ML estimates for materials that may not exist (not calculations)

When an AlF2Au(010) slab (Pmmn, orthorhombic) is calculated with ML-r2SCAN+rVV10, the work function is 5.3 eV.

When a ZrSiTe contact to single-layer ZrS2 is calculated with ML-r2SCAN+rVV10 with HSE06 band edges (remark: this method failed a lab check), the n-SBH is 0.3 eV.